Estimates for ideal, clean interfaces

ML-estimated r2SCAN+rVV10 predicts that an orthorhombic SrRuO3(100)/orthorhombic PtO2(100) junction (remark: this method failed a lab check: work of separation) has a work of interfacial separation of 2.52 J/m2.

ML-estimated r2SCAN+rVV10 gives an orthorhombic ZrGeTe4(010)/half-Heusler ThNiSn(110) junction a work of interfacial separation of 1.17 J/m2.

ML-estimated r2SCAN+rVV10 gives a hexagonal V2AlC(0001)/cubic V3Sn(110) junction a work of interfacial separation of 5.05 J/m2.

ML-estimated r2SCAN+rVV10 predicts that an orthorhombic ZrGe2(021)/cubic LaRh2(110) junction has a work of interfacial separation of 3.08 J/m2.